These calculated values have been blurred a little, so none is exact.

At the approximate r2SCAN+rVV10 with HSE06 band edges level, the conduction-band offset (film minus the substrate) for zircon-type TbPO4(110) grown on rhombohedral CaSnF6(11-20) (remark: 4f levels left out) is about 2.41 eV.
Using approximate r2SCAN+rVV10 with HSE06 band edges, we find that the conduction-band offset (film minus the substrate) for low-pressure Mg3BN3(10-10) grown on orthorhombic Ag2O3(110) is 1.56 eV.
Approximate r2SCAN+rVV10 with HSE06 band edges | I41/a CaZnF4(101) on R-3m LiRhO2(0001) | conduction-band offset (film minus the substrate) | about -0.2 eV
This section concerns rhombohedral MoS2(0001) grown on t-ZrO2(101), whose conduction-band offset (film minus the substrate) in approximate r2SCAN+rVV10 with HSE06 band edges is -1.4 eV.
